Surrogate-model predictions

| crystal | case | theory | remark | result |
|---|---|---|---|---|
| θ-Al2O3 | Na substituting for Al complexed with W substituting for Al | estimated DFT-HSE06 | shallow levels aren't counted | transition level below conduction band (+2/+1) 6.31 eV |
| diamond cubic Si | Fe in an interstitial position complexed with H in an interstitial position | ML-predicted DFT-HSE06 | - | binding energy (positive if they attract) (Fe_i(0) + H_i(+1) → Fe_i–H_i(+1)) 0.71 eV |
| 4H-SiC | K in an interstitial position complexed with Na in an interstitial position | surrogate DFT-HSE06 | shallow levels aren't counted | transition level above valence band (+2/0) 3.01 eV |